Estimates from a network trained on simulations for possibly hypothetical materials (not calculations):

When Fe2AlSi3 in No. 14 is calculated with ML-DFT (r2SCAN) (remark: without LO-TO splitting), the ω_max(Γ) is 496 cm-1. When Ti3Ga in No. 194 is calculated with ML-DFT (r2SCAN) (remark: without LO-TO splitting), the ω_max(Γ) is 285 cm-1. We ran ML-r²SCAN+rVV10 on Sr3Ag2S4 in No. 166 (remark: without LO-TO splitting) and found that its ω_max(Γ) is 275 cm-1. We ran ML-DFT (r2SCAN) on Ba2LuHfHO5 in P4/mmm (remark: without LO-TO splitting) and found that its ω_max(Γ) is 1146 cm-1. When Li2CaMgAl2N4 in No. 4 is calculated with ML-DFT (r2SCAN) (remark: without LO-TO splitting), the ω_max(Γ) is 755 cm-1. When GeSeS in No. 12 is calculated with ML-r²SCAN+rVV10 (remark: without LO-TO splitting), the ω_max(Γ) is 399 cm-1. We ran ML-r²SCAN+rVV10 on C5H5W2NaO4 in P-1 (remark: without LO-TO splitting) and found that its ω_max(Γ) is 3137 cm-1. We ran ML-DFT (r2SCAN) on Mg2ZnO3 in No. 44 (remark: without LO-TO splitting) and found that its ω_max(Γ) is 562 cm-1.